Machine-learned estimates follow: all values approximate what the named method would give, and none is a calculation or measurement. Some random noise has been added.

In this work, the segregation energy (minimum dopant energy over interface sites minus its energy within the semiconductor) for the Mg_Si substitutional defect placed at the Nb3Ge-on-Si(111) interface (remark: an idealized interface) at the estimated r2SCAN level is -3.71 eV.
For reference, the estimated r2SCAN dopant segregation energy for one Pt atom in an interstitial position at the interface of Ge(111) with an overlayer of Pd2Si (Fe2P type) (remark: an idealized interface) is about -2.19 eV.
With the estimated r2SCAN functional, the segregation energy (best interface site versus semiconductor bulk, negative values favour pile-up) for one Sb atom in place of a host Si atom placed at the Hf5Ge3-on-SiGe(001) interface (remark: an idealized interface) works out to about -1.1 eV.
At the estimated r2SCAN level, the segregation energy (negative when the best interface site is more stable than a site inside the semiconductor) for the Lu5Si3 (relaxed from COD 7222809)/Ge(001) interface with an interstitial W atom (remark: an idealized interface) is about -3.4 eV.
For NbPd3 on Ge(001) with Cu at an interstitial site at the interface (remark: an idealized interface), the segregation energy (dopant energy at the best interface site minus that inside the semiconductor) expected from estimated r2SCAN is -1.1 eV.
Property: segregation energy per atom (most stable interface position minus a position inside the semiconductor); system: Mo at an interstitial site at the interface of TiPt3 on Si(111) (remark: an idealized interface); estimated r2SCAN value: -2.07 eV.
When a single Ta interstitial at the boundary between SiGe(110) and a film of Mn5Ge3 (remark: an idealized interface) is treated with estimated r2SCAN, the solute segregation energy (energy with the dopant at its preferred interface site less that with it in the semiconductor) is -2.5 eV.
Question: For the amorphous Al2Hf2O7/Si(001) interface with a substitutional Al atom (remark: an idealized interface; a learned potential made the glass), what is the segregation energy (negative when the best interface site is more stable than a site inside the semiconductor) in estimated r2SCAN? Answer: -1.3 eV.
Property: interfacial segregation energy (energy at the preferred interface site, taking the semiconductor interior as zero); system: NiSi2 on Si(110) with Al on a host lattice site at the interface (remark: an idealized interface); estimated r2SCAN value: -2.2 eV.
Within the estimated r2SCAN approximation, the segregation energy (minimum dopant energy over interface sites minus its energy within the semiconductor) for Sb at a site normally held by Si at the Si(001) face beneath a layer of NbNi3 (remark: an idealized interface) takes the value -0.9 eV.
With the estimated r2SCAN functional, the segregation energy (final minus initial energy as the dopant leaves the semiconductor interior for the best interface site) for As on the Si sublattice where CrGe (FeSi type) meets Si(111) (remark: an idealized interface) works out to -0.70 eV.
[estimated r2SCAN] The bulk-to-interface segregation energy for the Ti interstitial placed at the Pt2Sn3 (relaxed from COD 1522860)-on-Si(110) interface (remark: an idealized interface) is -1.4 eV.
Within estimated r2SCAN, the segregation energy per atom (most stable interface position minus a position inside the semiconductor) for substitutional B at the interface of Si(110) with an overlayer of Hf5Ge3 (remark: an idealized interface) comes to -1.3 eV.
Using estimated r2SCAN, we find that the minimum segregation energy (interface minus semiconductor interior, at the most favourable site) for an interstitial Ta atom at the interface that Ge(001) forms with amorphous Zr0.8Sc0.2O1.9 (remark: an idealized interface; a learned potential made the glass) is -5.4 eV.
The estimated r2SCAN interface segregation energy (referenced to the dopant inside the semiconductor, negative if the best interface site attracts it) for a substitutional Ge atom sitting between the NbN film and the Si(001) surface (remark: an idealized interface) is 0.01 eV.
The entry for Sc at an interstitial site located at the Ge(111)/Ag boundary (remark: an idealized interface) records the estimated r2SCAN interfacial segregation energy as about -1.9 eV.
For the Co interstitial at the interface that Ge(111) forms with Er5Si3 (remark: an idealized interface), the segregation energy (final minus initial energy as the dopant leaves the semiconductor interior for the best interface site) at the estimated r2SCAN level of theory is -1.65 eV.
